Estimated by a model fitted to DFT

estimated r²SCAN+rVV10 gives W(110) on a ZrN(110) substrate (remark: this method has passed no lab check, and failed one on pairs that react) a separation work of 4.1 J/m2.